Estimates, from a fitted model

# ML-estimated forbidden gap [eV]; ML-estimated formation enthalpy [eV/atom]; ML-estimated incompressibility [GPa]
Sr0.01Ba0.99GeSi3O9: 6.51, -3.0, 125
PbS₃Si: 2.63, -0.73, 31.1
Cs₄Gd₄K₂S₉: 3.38, -2.0, 36.2
CuHg₂InSe₄: 0.42, -0.36, 53
Er₂S₂Te: 2.24, -2.1, 56
Ag₅KO₃: 1.62, -0.43, 55
Sn0.95Pb0.05I4 (space group Pa-3): 2.14, -0.39, 8.8
C₂CaO₆Zn (space group Pmc2₁): 5.89, -2.1, 95
BePtSSe: 1.23, -0.66, 76
GeI₅Mg₂Rb₇Se₅: 2.80, -1.4, 15.1
Fe₀.₉₅Ni₀.₀₅BiSe₃O₉: 2.49, -1.1, 44.7
C₀.₉₆F₀.₀₄Br₄: 3.61, 0.02, 7.9
Cu₂GeO₄Zn: 1.80, -1.3, 100
CaFeS₀.₉P₀.₁O (space group P6₃mc): 1.58, -2.0, 76
Ba₂CoO₆V: 1.44, -2.6, 88
Ba₀.₉₆Sr₀.₀₄ScCuS₃ (space group Cmcm): 2.09, -1.9, 63